Surrogate-model predictions

L12 TmIn$_3$(100) covered by orthorhombic Pt$_3$Ge$_2$(100) by ML-estimated r2SCAN+rVV10 => work of separation 3.09 J/m²